In place of calculations or measurements, all entries below give a machine-learned model's estimate of what the named method would yield. Some random noise has been added.

Modelling the S-on-Si substitution located at the SiGe(001)/amorphous Ti0.8Si0.2O2 boundary (remark: an idealized interface; a learned potential made the glass) with ML-estimated r2SCAN, one finds that the interfacial segregation energy (energy at the preferred interface site, taking the semiconductor interior as zero) is -1.1 eV.
For As on a host lattice site at the Si(001) face beneath a layer of Ti (remark: an idealized interface), the ML-estimated r2SCAN segregation energy (minimum dopant energy over interface sites minus its energy within the semiconductor) is -0.5 eV.
Result for the Mg_Si substitutional defect at an interface site in the amorphous Y2Zr2O7/Si3Ge(001) stack (remark: an idealized interface; a learned potential made the glass), ML-estimated r2SCAN level, interfacial segregation energy (energy at the preferred interface site, taking the semiconductor interior as zero): about -1.9 eV.
When the complex formed when a single Cr interstitial joins a vacant site bordered by four Be in substitutional positions in Ge (Fd-3m) (remark: all defects neutral) is treated with ML-estimated HSE06, the stepwise interstitial binding energy is about 1.2 eV.
ML-estimated HSE06 predicts the defect-pair binding energy (all species neutral, positive for attraction) for a pair of adjacent defects in SiGe comprising an interstitial H atom and Mn at an interstitial site to be about 1.60 eV.
Going by ML-estimated HSE06, the neutral complex binding energy for the 1NN complex of the Te_O substitutional defect with the Al_i defect in β-Ga2O3 should be -0.6 eV.
Our ML-estimated r2SCAN+rVV10 estimate of the relaxed separation work for a layer of In(101) on a substrate of anti-anatase-type Mo2N(100) with B impurities at 8.9e14 cm⁻² sandwiched between them (remark: this method has passed no lab check, and failed one on pairs that react) is about 1.4 J/m2.
